Approximate values: calculated results with some random noise added.

At the approximate r2SCAN meta-GGA level, the (0 0 1) in-plane migration barrier for aluminum-vacancy-assisted migration of aluminum-site gallium in AlN (3- charge state) is 1.52 eV.
At the approximate r2SCAN meta-GGA level, the barrier to long-range migration in three dimensions for interstitial beryllium (Be_i) diffusion in TiO2 (#141, anatase, 2+ charge state) is about 1.25 eV.
Note that the approximate r2SCAN meta-GGA barrier to long-range migration in three dimensions for interstitial hydrogen (H_i) diffusion in GaSb (1+ charge state) is about 0.91 eV.
This section concerns interstitial indium (In_i) diffusion in AlAs (1+ charge state), whose barrier to long-range migration in three dimensions in approximate r2SCAN meta-GGA is 1.31 eV.
We report the approximate r2SCAN meta-GGA (0 0 1) in-plane migration barrier for interstitial helium (He_i) diffusion in SnO (#129, tetragonal, neutral charge state) as about 0.5 eV.
